Estimated by a model fitted to DFT

1. P42/mnm TaO2(100) on R-3m Y2C(10-14): estimated r2SCAN+rVV10 work of separation per unit area 1.73 J m⁻²
2. V₈N(100) [P4₂/mnm]/LiI(100) [Fm3̄m] stack: estimated r2SCAN+rVV10 (remark: this method failed a lab check: work of separation) work of separation per unit area 1.03 J m⁻²
3. RuP₂(001) [Pnnm]/In₄Sn₃O₁₂(001) [P1̄] stack: estimated r2SCAN+rVV10 work of separation per unit area 1.92 J m⁻²
4. P63/mmc AuSn(0001) on R-3m Bi3Se4(0001): estimated r2SCAN+rVV10 work of separation per unit area 0.65 J m⁻²